Predictions of a model fitted to DFT for real and hypothetical materials (not calculations).

When chalcopyrite CaGeN$_{2}$ (temperature: 300) is calculated with ML-r2SCAN meta-GGA, the direction-averaged phonon thermal conductivity of the isotopically pure crystal at 300 K from the Boltzmann transport equation with r2SCAN is 7.2 W/(m·K). We ran ML-r2SCAN meta-GGA on AgCrZrS$_{4}$ (P2, #3) (for T = 300 K) and found that its isotopically pure lattice thermal conductivity is 1.29 W/(m·K).